Properties predicted by machine learning for real and hypothetical materials.

Ag3Y4LiS8 (R-3m) by ML-r²SCANh -> static permittivity 21.9
IrGa on Si(111), with segregated Ge by ML-r2SCAN -> interface energy -0.04 J/m²
cubic LaCd(100)/perovskite GdGaO3(100) Schottky contact by ML-r²SCAN+rVV10 with HSE06 band edges (remark: this method failed a lab check; 4f levels left out) -> electron barrier 1.45 eV
CsIO3 (I4cm), temperature: 300 by ML-r2SCAN -> mean lattice thermal conductivity with one isotope of each element at 300 K by the Boltzmann equation in r2SCAN 0.90 W/(m K)